ML-DFT (r2SCAN) predicts that NbPt2 on AlAs(110) has an interface energy of 0.83 J m⁻². ML-DFT (r2SCAN) gives ZnS(110) contacted by VCoSi an interface energy of 1.77 J m⁻². ML-DFT (r2SCAN) gives Ga2AsP(001) contacted by WGe2 an interface energy of 1.30 J m⁻². ML-DFT (r2SCAN) predicts that GaN(0001) contacted by Pd has an interface energy of 0.17 J m⁻². ML-DFT (r2SCAN) gives ZnTe(110) contacted by PtGe2 an interface energy of 0.84 J m⁻². ML-DFT (r2SCAN) gives Cr3Si on AlP(110) an interface energy of 2.08 J m⁻². ML-DFT (r2SCAN) predicts that ZnO(10-10) contacted by RhGa has an interface energy of 1.32 J m⁻². ML-DFT (r2SCAN) gives BAs(001) contacted by Bi an interface energy of 0.65 J m⁻².